Predictions of a model fitted to DFT for materials that may not exist (not first-principles results).

Calculations on tetragonal Nd2BiN2 (No. 139) with ML-r²SCAN+rVV10 yield a formation energy per atom of -1.3 eV/atom. Calculations on an In0.5Ga0.5Sb/In0.0625Ga0.9375Sb heterostructure, strained to Hg0.4375Mg0.5625Se (110) with ML-HSE06 + SOC (remark: this method failed a lab check) yield a band offset VBM(first layer) − VBM(second layer) of 0.2 eV. Calculations on cubic KBi3 (No. 221) with ML-r²SCAN+rVV10 yield a plasma frequency of 7.2 eV. With ML-r²SCAN+rVV10, we obtain for BeCu4S4 (I4/m) a compression modulus of 91 GPa. With ML-r²SCAN+rVV10 with HSE06 band edges, we obtain for In(101) deposited on KBr(001) a Schottky barrier to the conduction band of 2.3 eV. Calculations on orthorhombic Cs6SnHg2Te5S2 (No. 65) with ML-hybrid DFT (HSE06) yield an estimated VBM–CBM gap of 2.1 eV. With ML-r²SCAN+rVV10, we obtain for Fr2SeBr4F2 (I4/mmm) a hole effective mass m_h* of 1.8 m_e. Calculations on orthorhombic Ba5Pt2Ru2 (No. 64) with ML-DFT (r2SCAN) yield a plasma frequency of 1.7 eV. Calculations on interstitial H in MgCdSi2As4 (I-4) with an ML model of the study of a defect (r²SCAN, against HSE06's band edges) (remark: further charges may be stable) yield an energy of formation of the defect with the Fermi energy at the gap centre, in the growth limit that favours it of 1.7 eV. Calculations on LaRhCuP2 (I-4m2) with ML-DFT (r2SCAN) yield a formation energy per atom of -1.0 eV/atom. Calculations on Al–B–Ta–O glass (27.1 at.% Al, 6.5 at.% B, 4.6 at.% Ta and 61.8 at.% O) with ML-r²SCAN+rVV10 (remark: a learned potential made the glass) yield a per-atom formation energy of -3.1 eV/atom. With ML-r²SCAN with HSE06's shift, we obtain for Zn–Ga–In–W–O glass (16.6 at.% Zn, 10.3 at.% Ga, 6.3 at.% In, 6.3 at.% W and 60.5 at.% O) (remark: a learned potential made the glass; this method failed a lab check) an estimated Tauc gap energy E_T of 3.5 eV. With ML-r²SCAN+U, we obtain for monoclinic TlMnCr2O8 (No. 12) a shear modulus of 19 GPa. Calculations on K2CdNp3O12 (C2/m) with ML-DFT (PBEsol) yield a compression modulus of 52 GPa. With ML-DFT (r2SCAN), we obtain for orthorhombic ZnSbF7 (No. 74) an estimated VBM–CBM gap of 4.0 eV. With ML-r²SCAN+rVV10 with HSE06 band edges, we obtain for an orthorhombic SiS2(110)/cubic Ge(110) junction a band offset VBM(film) − VBM(substrate) of -2.6 eV. Calculations on the (101) surface plane of triclinic Er2MnH3S3O15 (No. 2) (from the bulk band edges) with ML-hybrid DFT (HSE06) (remark: 4f levels left out) yield an ionization energy of 8.3 eV. Calculations on monoclinic Ba7Hf4O13(O2)2 (No. 15) with ML-r²SCAN+rVV10 yield a shear modulus of 60 GPa. Calculations on Ag(110)/antimonene monolayer with ML-r²SCAN+rVV10 yield a work of separation without relaxation of 0.9 J/m2. Calculations on a Mo8P5/AlN(000-1) Schottky junction with ML-DFT (r2SCAN) yield an interfacial energy of 2.3 J/m2. Calculations on a Dy/GaSb(110) Schottky junction with ML-DFT (r2SCAN) yield an interfacial energy of -2.7 J/m2. Calculations on Ca15HfSn16O48 (R3) with ML-DFT (r2SCAN) yield a formation energy per atom of -2.5 eV/atom. Calculations on the cubic LaMg2(111)/hexagonal Ti(10-10) interface with ML-r²SCAN+rVV10 (remark: this method failed a lab check) yield a work of separation (WoS) of 2.6 J/m2. With ML-HSE06 + SOC, we obtain for Al0.8125Ga0.1875As0.5Sb0.5/GaAs0.25Sb0.75 on GaSb(001) (remark: this method failed a lab check) a band offset VBM(first layer) − VBM(second layer) of -0.5 eV. With ML-HSEsol, we obtain for monoclinic Ca2Cd2TeO3 (No. 5) a static k value of 10. Calculations on KTeSe glass (atomic ratio K:Te:Se = 4:74:22) with ML-r²SCAN with HSE06's shift (remark: a learned potential made the glass; this method failed a lab check) yield an estimated Tauc gap energy E_T of 0.6 eV. With ML-DFT (r2SCAN), we obtain for a neutral Si-site vacancy (V_Si) in trigonal TaHfSi (No. 156) (Si-rich) an E_f of 3.7 eV. With ML-r²SCAN+rVV10, we obtain for Pt(001) deposited on TaN-ended ε-TaN-type TaN(11−21) (remark: this method failed a lab check) an interfacial cleavage energy of 4.1 J/m2. With ML-r²SCAN+U, we obtain for monoclinic NaMnMo2O8 (No. 12) an electron band mass of 15 m_e. With ML-DFT (r2SCAN), we obtain for trigonal Hf5S4F2 (No. 164) a formation energy per atom of -2.0 eV/atom. Calculations on Ni(001) on Na2O(110) (antifluorite structure) with ML-r²SCAN+rVV10 (remark: this method failed a lab check) yield an interfacial cleavage energy of 1.5 J/m2. Calculations on interstitial H (H_i) in tetragonal CdIn2GeAs4 (No. 121) (in the growth that favours it most) with ML-r²SCAN+rVV10 with HSE06 band edges (remark: further charges may be stable) yield a midgap formation energy of 1.3 eV.